Predictions of a model fitted to DFT for possibly hypothetical materials (not simulated directly).

When Cs2C2Br3Cl3 [P-1] is calculated with ML-r2SCAN, the ion-clamped dielectric constant is 2.78.
We ran ML-r2SCAN and r2SCAN+rVV10 on Bi3Tl3Sc2Se3S6 [P-1] and found that its ion-clamped dielectric constant is 10.6.